Surrogate-model predictions

formula; symmetry; system; theory; E_bind (positive = bound) for Mo_Hf⁻¹ + Sc_Hf⁻¹ ⇌ (Mo_Hf–Sc_Hf)⁻² [eV]
HfO2; Pca21; Mo on Hf's site next to Sc on Hf's site; ML-predicted HSE06; -0.09